Estimates for ideal, clean interfaces

ML-predicted r²SCAN+rVV10 run on I4/mcm Nb5Ge3(110) on Pm-3m AuZn(110) finished: work of interfacial separation = 3.18 J m⁻²
ML-predicted r²SCAN+rVV10 run on strontium(001) coating on Al-terminated Nb2AlC(0001) (remark: this method has passed no lab check, and failed one on pairs that react) finished: work of separation (WoS) = 1.55 J m⁻²
ML-predicted r²SCAN+rVV10 run on P4/nmm LaOF(100) on P-4m2 AlInAs2(100) [zincblende (110)] finished: work of interfacial separation = 1.85 J m⁻²
ML-predicted r²SCAN+rVV10 run on hexagonal ThIr5(0001) covered by cubic NbIr3(111) finished: work of interfacial separation = 5.76 J m⁻²
ML-predicted r²SCAN+rVV10 run on cubic thorium monotelluride (111) covered by hexagonal hafnium(0001) finished: work of interfacial separation = 2.71 J m⁻²
ML-predicted r²SCAN+rVV10 run on cubic Co2FeAl(100) covered by cubic scandium arsenide (100) finished: work of interfacial separation = 3.67 J m⁻²
ML-predicted r²SCAN+rVV10 run on orthorhombic copper antimony disulfide (001) covered by cubic boron nitride (100) finished: work of interfacial separation = 0.87 J m⁻²
ML-predicted r²SCAN+rVV10 run on rhombohedral nickel carbide (10-14) covered by tetragonal molybdenum disilicide (101) finished: work of interfacial separation = 4.59 J m⁻²
ML-predicted r²SCAN+rVV10 run on hexagonal tungsten disulfide (0001) covered by tetragonal MnGa(001) (remark: this method failed a lab check: work of separation) finished: work of interfacial separation = 1.16 J m⁻²
ML-predicted r²SCAN+rVV10 run on orthorhombic Sr3As4(010) covered by trigonal tantalum hemicarbide (10-10) (remark: this method failed a lab check: work of separation) finished: work of interfacial separation = 2.6 J m⁻²
ML-predicted r²SCAN+rVV10 run on cubic copper niobium sulfide (100) covered by cubic potassium iodide (100) finished: work of interfacial separation = 0.5 J m⁻²
ML-predicted r²SCAN+rVV10 run on tetragonal Ta3B2(100) covered by cubic tantalum(110) finished: work of interfacial separation = 5.27 J m⁻²
ML-predicted r²SCAN+rVV10 run on orthorhombic TlAgTe(001) covered by rhombohedral tellurium trioxide (10-11) finished: work of interfacial separation = 1.74 J m⁻²
ML-predicted r²SCAN+rVV10 run on cubic barium fluoride (111) covered by hexagonal trititanium aluminide (0001) (remark: this method failed a lab check: work of separation) finished: work of interfacial separation = 0.94 J m⁻²
ML-predicted r²SCAN+rVV10 run on Fm-3m Au(111) on P4/mmm TiAl(101) finished: work of interfacial separation = 3.35 J m⁻²
ML-predicted r²SCAN+rVV10 run on monoclinic niobium ditelluride (20-1) covered by orthorhombic FeAl6(001) finished: work of interfacial separation = 0.83 J m⁻²
ML-predicted r²SCAN+rVV10 run on tetragonal iridium oxide (110) covered by cubic ZrIr3(100) finished: work of interfacial separation = 3.88 J m⁻²
ML-predicted r²SCAN+rVV10 run on rhombohedral antimony telluride (0001) covered by trigonal BaMg2P2(0001) finished: work of interfacial separation = 0.55 J m⁻²
ML-predicted r²SCAN+rVV10 run on R-3m RbTmO2(10-14) on Fd-3m Ca2Nb2O7(110) finished: work of interfacial separation = 0.97 J m⁻²
ML-predicted r²SCAN+rVV10 run on orthorhombic Ba2ZnAs2(010) covered by orthorhombic phosphorus pentoxide (100) finished: work of interfacial separation = 0.43 J m⁻²
ML-predicted r²SCAN+rVV10 run on trigonal SrMg2Bi2(10-11) covered by cubic platinum(100) (remark: this method failed a lab check: work of separation) finished: work of interfacial separation = 2.54 J m⁻²
ML-predicted r²SCAN+rVV10 run on cubic gallium arsenide (110) covered by hexagonal lead iodide (0001) [4H polytype] finished: work of interfacial separation = 0.2 J m⁻²
ML-predicted r²SCAN+rVV10 run on tetragonal tin(IV) fluoride (001) covered by cubic barium stannate (110) finished: work of interfacial separation = 0.59 J m⁻²
ML-predicted r²SCAN+rVV10 run on rhombohedral bismuth(0001) covered by cubic Co2MnGa(100) finished: work of interfacial separation = 1.59 J m⁻²
ML-predicted r²SCAN+rVV10 run on cubic terbium nitride (100) covered by cubic strontium fluoride (111) finished: work of interfacial separation = 0.61 J m⁻²
ML-predicted r²SCAN+rVV10 run on cubic copper(111) covered by tetragonal CuAu(101) finished: work of interfacial separation = 3.1 J m⁻²
ML-predicted r²SCAN+rVV10 run on P63/mmc CrSb(0001) on Fm-3m Co2FeAl(110) finished: work of interfacial separation = 2.93 J m⁻²
ML-predicted r²SCAN+rVV10 run on rhombohedral diyttrium carbide (0001) covered by hexagonal magnesium diboride (10-10) finished: work of interfacial separation = 3.73 J m⁻²
ML-predicted r²SCAN+rVV10 run on cubic sodium oxide (111) covered by orthorhombic Ba2ZnAs2(010) finished: work of interfacial separation = 0.45 J m⁻²
ML-predicted r²SCAN+rVV10 run on Pm-3m Sc3InN(100) on I41/a SrAu2O4(112) (remark: this method failed a lab check: work of separation) finished: work of interfacial separation = 6.12 J m⁻²
ML-predicted r²SCAN+rVV10 run on R-3m B13C2(01-15) on Cmce CoGe2(110) finished: work of interfacial separation = 3.11 J m⁻²
ML-predicted r²SCAN+rVV10 run on nickel(111) coating on tantalum(V) nitride (011) (remark: this method failed its lab check) finished: work of separation (WoS) = 1.99 J m⁻²